Estimates for ideal, clean interfaces

{"compound": "Fm-3m Ni(111) on Pm-3m SrTiO3(100)", "method": "ML-r2SCAN+rVV10", "remark": "this method failed a lab check: work of separation", "interface separation energy [J/m2]": 1.51}
{"compound": "monoclinic MoO2(10-1)/TiAl3-type NbGa3(101) junction", "method": "ML-r2SCAN+rVV10", "interface separation energy [J/m2]": 2.53}
{"compound": "body-centered cubic K(110)/orthorhombic ScAlO3(001) junction", "method": "ML-r2SCAN+rVV10", "remark": "this method failed a lab check: work of separation", "interface separation energy [J/m2]": 0.74}
{"compound": "cubic TmMg(110)/cubic SrPd2(110) junction", "method": "ML-r2SCAN+rVV10", "interface separation energy [J/m2]": 2.86}